Estimated by a model fitted to DFT

{"compound": "CaCN2(01-12)/t-HfO2(100) interface", "method": "estimated r2SCAN+rVV10", "work of separation W_sep [J/m²]": 2}
{"compound": "YPd3(111)/CrGeTe3(0001) interface", "method": "estimated r2SCAN+rVV10", "remark": "this method failed a lab check: work of separation", "work of separation W_sep [J/m²]": 1.27}
{"compound": "SrHfO3(101)/Dy2O2Te(103) interface", "method": "estimated r2SCAN+rVV10", "work of separation W_sep [J/m²]": 1.45}
{"compound": "V2AlC(0001)/PrMg2(111) interface", "method": "estimated r2SCAN+rVV10", "work of separation W_sep [J/m²]": 2.84}
{"compound": "Fm-3m Ba2MgWO6(100) on P-4m2 AlGaAs2(001) [zincblende (100)]", "method": "estimated r2SCAN+rVV10", "work of separation W_sep [J/m²]": 1.49}
{"compound": "Ti4O5(101)/Ta5Ge3(110) interface", "method": "estimated r2SCAN+rVV10", "work of separation W_sep [J/m²]": 3.48}
{"compound": "Ru(10-10)/FeNi(100) interface", "method": "estimated r2SCAN+rVV10", "work of separation W_sep [J/m²]": 4.83}
{"compound": "Mo3Te4(01-12)/PtTe2(0001) interface", "method": "estimated r2SCAN+rVV10", "work of separation W_sep [J/m²]": 0.28}
{"compound": "Li(110)/Zr3Te(101) interface", "method": "estimated r2SCAN+rVV10", "work of separation W_sep [J/m²]": 1.48}
{"compound": "TiSb2(112)/Ba3P2O8(0001) interface", "method": "estimated r2SCAN+rVV10", "remark": "this method failed a lab check: work of separation", "work of separation W_sep [J/m²]": 0.7}
{"compound": "Li3PO4(110) covered by Ru(0001)", "method": "estimated r2SCAN+rVV10", "remark": "this method failed a lab check: a work of adhesion's change between two substrates", "work of separation W_sep [J/m²]": 0.8}
{"compound": "Sc2Si2O7(010)/YNiSb(110) interface", "method": "estimated r2SCAN+rVV10", "work of separation W_sep [J/m²]": 1.59}
{"compound": "Nb3Si2(100)/Nb4N5(001) interface", "method": "estimated r2SCAN+rVV10", "work of separation W_sep [J/m²]": 3.22}
{"compound": "Ru4Si3(001)/Pt(100) interface", "method": "estimated r2SCAN+rVV10", "work of separation W_sep [J/m²]": 4.41}
{"compound": "InNbO4(010)/LiTa3O8(110) interface", "method": "estimated r2SCAN+rVV10", "work of separation W_sep [J/m²]": 0.76}
{"compound": "Sb(01-15)/Nb3Te4(10-10) interface", "method": "estimated r2SCAN+rVV10", "work of separation W_sep [J/m²]": 0.76}
{"compound": "TiGe2(010)/Cu(110) interface", "method": "estimated r2SCAN+rVV10", "work of separation W_sep [J/m²]": 2.57}
{"compound": "monoclinic MoO2(10-1)/K2SiF6(111) interface", "method": "estimated r2SCAN+rVV10", "remark": "this method failed a lab check: work of separation", "work of separation W_sep [J/m²]": 0.29}
{"compound": "MgBr2(0001)/AgAuF4(112) interface", "method": "estimated r2SCAN+rVV10", "work of separation W_sep [J/m²]": 0.2}
{"compound": "P63/mmc Be(0001) on P63/mmc Sr(10-10)", "method": "estimated r2SCAN+rVV10", "work of separation W_sep [J/m²]": 1.88}
{"compound": "Sr4As2O(101)/CdTe(100) interface", "method": "estimated r2SCAN+rVV10", "work of separation W_sep [J/m²]": 0.86}
{"compound": "K(110)/Co2Si(100) interface", "method": "estimated r2SCAN+rVV10", "work of separation W_sep [J/m²]": 1.28}
{"compound": "Fm-3m Co2MnGa(100) on Pm-3m BaSnO3(110)", "method": "estimated r2SCAN+rVV10", "remark": "this method failed a lab check: work of separation", "work of separation W_sep [J/m²]": 2.62}
{"compound": "CuTe(001)/ScPt(111) interface", "method": "estimated r2SCAN+rVV10", "work of separation W_sep [J/m²]": 1.46}
{"compound": "P63/mmc C(0001) on Pm-3n Nb3Au(111)", "method": "estimated r2SCAN+rVV10", "work of separation W_sep [J/m²]": 1.16}
{"compound": "TiB(101)/Na(100) interface", "method": "estimated r2SCAN+rVV10", "work of separation W_sep [J/m²]": 1.47}
{"compound": "Mo5Ge3(100)/ThGe(100) interface", "method": "estimated r2SCAN+rVV10", "work of separation W_sep [J/m²]": 2.07}
{"compound": "Yb(111)/Nb3Au(111) interface", "method": "estimated r2SCAN+rVV10", "work of separation W_sep [J/m²]": 2.75}
{"compound": "Pm-3m RuAl(110) on R3c Ag3AsSe3(11-20)", "method": "estimated r2SCAN+rVV10", "remark": "this method failed a lab check: work of separation", "work of separation W_sep [J/m²]": 1.91}
{"compound": "MoP(10-11)/ZnO(10-10) interface", "method": "estimated r2SCAN+rVV10", "remark": "this method failed a lab check: work of separation", "work of separation W_sep [J/m²]": 1.79}
{"compound": "MgAl2O4(001) covered by Pb(111)", "method": "estimated r2SCAN+rVV10", "remark": "this method failed a lab check: a work of adhesion's change between two substrates", "work of separation W_sep [J/m²]": 0.41}
{"compound": "CaF2(111)/ZnWO4(110) interface", "method": "estimated r2SCAN+rVV10", "work of separation W_sep [J/m²]": 0.8}